Estimated by a model fitted to DFT

compound & system & functional & remark & result \\
\hline
rhombohedral LaAlO3 & Al_i-Ni_i complex & surrogate HSE06 & - & binding energy (positive if they attract) (Fermi level at the conduction band's bottom) 0.86 eV \\
2H-WSe2 & Hf_W substitution next to Nb at a W site & ML-predicted HSE06 & - & binding energy evaluated at the conduction band's bottom -0.99 eV \\
hexagonal BN & Nb at a site normally held by B in the first coordination shell of the Sc-on-B substitution & estimated HSE06 & - & binding energy (Fermi level at mid-gap) 0.77 eV \\
β-Ga2O3 & complex of molybdenum at a gallium site and the oxygen vacancy & ML-estimated HSE06 & shallow levels aren't counted & E_C − ε(+1/0) 1.14 eV \\